| compound | symmetry | theory | net magnetic moment [μB/atom] |
|---|---|---|---|
| Na6CdGa15Ge5 | Pmmm | ML-r2SCAN | 0.00 |